- Ba0.5Pb0.5TiO3/KTaO3 on Sr0.5Pb0.5Zr0.25Sn0.75O3(001): an ML model of a dielectric-dependent hybrid + SOC (remark: this method failed a lab check) hole barrier from the first layer into the second 0.7 eV
- HfTa7O20 [P1]: ML-DFT-r2SCAN (remark: without LO-TO splitting) highest zone-center phonon frequency 966 cm⁻¹
- Sc7W3O20 [Cmmm], neutral Sc vacancy, Sc-rich: ML-r²SCAN+U formation energy 11.5 eV
- Ag(110) [Fm-3m] on Ba2In2O5(100) [Ima2]: ML-r²SCAN+rVV10 with HSE06 band edges (remark: this method failed a lab check) electron barrier 1.3 eV
- sodium strontium orthoborate (NaSrBO3) [P2_1/c]: ML-DFT-r2SCAN static dielectric constant 9
- amorphous Te-Ge-As (13 at.% Ge and 9 at.% As, balance Te): ML-r²SCAN+D3 (remark: a learned potential made the glass) formation energy 0.1 eV/atom
- Ti3Au/Ga2AsSb(110): ML-r²SCAN with HSE06 band edges (remark: this method failed a lab check) electron barrier 0.1 eV
- In0.5Al0.0625Ga0.4375As–AlAsP (31.25% P) heterointerface (substrate: InAs(001)): ML-HSE06 + SOC (remark: this method failed a lab check) electron barrier from the first layer into the second 0.5 eV
- Cu2CdSiTe3S(010) surface [Pmn2_1]: ML-r²SCAN+rVV10 ionization potential 4.9 eV
- 2L-Li2TeO3: ML-r²SCAN+rVV10 (remark: this method failed a lab check) work of separation 0.27 J/m²
- 2L-As2S3: ML-r²SCAN+rVV10 (remark: this method failed a lab check) work of separation 0.26 J/m²
- Pm-3m KMnF3(110) on Fd-3m CoCr2O4(110): ML-r²SCAN+rVV10 with HSE06 band edges valence offset (film less substrate) -1.1 eV
- LaPb3/CdZnTe2(110): ML-r²SCAN with HSE06 band edges (remark: this method failed a lab check) electron barrier 0.4 eV
- In0.25Al0.75As0.5P0.5–GaAsP (18.75% P) heterointerface (substrate: In0.125Ga0.875As(001)): ML-HSE06 + SOC (remark: this method failed a lab check) electron barrier from the first layer into the second -0.1 eV
- FeSc2TaS6 [C2]: ML-r²SCAN+rVV10 predicted band gap 0.0 eV
- Ba4P2O9 [P6_3/m], Tm substitutional on Ba, in the growth that favours it most: ML-r²SCAN with HSE06 band edges (remark: further charges may be stable) formation energy with Fermi level in mid gap 0.9 eV
- Fe10H12Br10S8(121) surface [P-1], from the bulk band edges: ML-DFT-HSE06 ionization potential 6.4 eV
- KTa0.25Nb0.75O3–PbSn0.25Ti0.75O3 heterointerface (substrate: Ba0.5Pb0.5Zr0.5Ge0.5O3(001)): an ML model of a dielectric-dependent hybrid + SOC (remark: this method failed a lab check) electron barrier from the first layer into the second 0.3 eV
- Ti2O(0001) [P-3m1]/HfSi(001) [Pnma]: ML-r²SCAN+rVV10 (remark: this method failed a lab check) work of separation 3.8 J/m²
- Zr2Pt2GaBi [I-42d], C substitutional on Bi: ML-r²SCAN with HSE06 band edges (remark: further charges may be stable) transition level above valence band (0/-1) 0.3 eV
- Ho2Au(10-11) surface [P6/mmm]: ML-r²SCAN+rVV10 work function 3.3 eV
- amorphous Si87C13 oxide: ML-r²SCAN+rVV10 (remark: a learned potential made the glass) formation energy -2.9 eV/atom
- Al3Zn2Ag6F19 [Cmcm]: ML-DFT-r2SCAN static dielectric constant 9
- TiZn2/Si(110): ML-r²SCAN with HSE06 band edges (remark: this method failed a lab check) electron barrier 0.3 eV